crystal & symmetry & system & method & result \\
\hline
Ti$_2$SiSe$_6$ & C2/m & - & ML-r²SCAN+rVV10 & predicted electronic band gap 0.00 eV \\
KCuIn2Se4 & Cmcm & (011) surface & ML-DFT-r2SCAN & surface energy γ 0.29 J/m² \\
CsLi$_2$ZrH$_3$O$_5$ & P4/nmm & - & ML-DFT-HSE06 & high-frequency dielectric constant 2.74 \\
Hf$_4$Mg$_2$BiB$_3$N$_2$ & P1 & - & ML-DFT-r2SCAN & predicted electronic band gap 0.00 eV \\